ML-r²SCAN with HSE06's shift gives WO0.95N1.37 glass (remark: a learned potential made the glass; this method failed a lab check) an estimated Tauc gap of 2.8 eV.

ML-r²SCAN with HSE06's shift predicts that (Nb2O5)0.71(Ta2O5)0.29 glass (remark: a learned potential made the glass; this method failed a lab check) has an estimated Tauc gap of 4.2 eV.

ML-r²SCAN with HSE06's shift gives amorphous Te72Hf28 oxide (remark: a learned potential made the glass; this method failed a lab check) an estimated Tauc gap of 3.7 eV.

ML-r²SCAN with HSE06's shift predicts that (ZnO)0.74(WO3)0.17(GeO2)0.09 glass (remark: a learned potential made the glass; this method failed a lab check) has an estimated Tauc gap of 3.6 eV.

ML-r²SCAN with HSE06's shift gives Al0.53Si0.47O1.37N0.24 glass (remark: a learned potential made the glass; this method failed a lab check) an estimated Tauc gap of 5.7 eV.

ML-r²SCAN with HSE06's shift predicts that As22Sb29P9Te40 glass (at.%) (remark: a learned potential made the glass; this method failed a lab check) has an estimated Tauc gap of 0.5 eV.

ML-r²SCAN with HSE06's shift gives a-Ga0.48Sn0.33Si0.19Ox (remark: a learned potential made the glass; this method failed a lab check) an estimated Tauc gap of 3.1 eV.

ML-r²SCAN with HSE06's shift predicts that (HfO2)0.953(Y2O3)0.031(Ga2O3)0.016 glass (remark: a learned potential made the glass; this method failed a lab check) has an estimated Tauc gap of 5.4 eV.

ML-r²SCAN with HSE06's shift gives (Ta2O5)0.593(TiO2)0.305(Lu2O3)0.102 glass (remark: a learned potential made the glass; this method failed a lab check) an estimated Tauc gap of 4.5 eV.

ML-r²SCAN with HSE06's shift predicts that (HfO2)0.93(Y2O3)0.07 glass (remark: a learned potential made the glass; this method failed a lab check) has an estimated Tauc gap of 5.5 eV.

ML-r²SCAN with HSE06's shift gives (Ta2O5)0.53(La2O3)0.47 glass (remark: a learned potential made the glass; this method failed a lab check) an estimated Tauc gap of 5.1 eV.

ML-r²SCAN with HSE06's shift predicts that (Sc2O3)0.242(TiO2)0.46(HfO2)0.298 glass (remark: a learned potential made the glass; this method failed a lab check) has an estimated Tauc gap of 4.3 eV.

ML-r²SCAN with HSE06's shift gives amorphous Ta70Si19Al11 oxide (remark: a learned potential made the glass; this method failed a lab check) an estimated Tauc gap of 4.8 eV.

ML-r²SCAN with HSE06's shift predicts that (Y2O3)0.672(WO3)0.276(Ta2O5)0.052 glass (remark: a learned potential made the glass; this method failed a lab check) has an estimated Tauc gap of 4.4 eV.

ML-r²SCAN with HSE06's shift predicts that Ge28Si19Te53 glass (at.%) (remark: a learned potential made the glass; this method failed a lab check) has an estimated Tauc gap of 0.7 eV.

ML-r²SCAN with HSE06's shift gives (SnO2)0.591(SiO2)0.183(HfO2)0.151(Ta2O5)0.075 glass (remark: a learned potential made the glass; this method failed a lab check) an estimated Tauc gap of 3.6 eV.

ML-r²SCAN with HSE06's shift gives (PbO)0.81(Al2O3)0.095(Ga2O3)0.095 glass (remark: a learned potential made the glass; this method failed a lab check) an estimated Tauc gap of 2.9 eV.

ML-r²SCAN with HSE06's shift gives Si0.89Mg0.06B0.05O1.62N0.2 glass (remark: a learned potential made the glass; this method failed a lab check) an estimated Tauc gap of 6.4 eV.

ML-r²SCAN with HSE06's shift predicts that amorphous Zr74Te26 oxide (remark: a learned potential made the glass; this method failed a lab check) has an estimated Tauc gap of 4.1 eV.

ML-r²SCAN with HSE06's shift gives Sn6Sb43Se51 glass (at.%) (remark: a learned potential made the glass; this method failed a lab check) an estimated Tauc gap of 0.9 eV.

ML-r²SCAN with HSE06's shift predicts that Se43S57 glass (at.%) (remark: a learned potential made the glass; this method failed a lab check) has an estimated Tauc gap of 1.9 eV.

ML-r²SCAN with HSE06's shift predicts that In9Te14Se77 glass (at.%) (remark: a learned potential made the glass; this method failed a lab check) has an estimated Tauc gap of 1.1 eV.

ML-r²SCAN with HSE06's shift predicts that Zn8Sb6Se86 glass (at.%) (remark: a learned potential made the glass; this method failed a lab check) has an estimated Tauc gap of 1.3 eV.

ML-r²SCAN with HSE06's shift predicts that (SiO2)0.489(TiO2)0.256(B2O3)0.111(CaO)0.144 glass (remark: a learned potential made the glass; this method failed a lab check) has an estimated Tauc gap of 4.6 eV.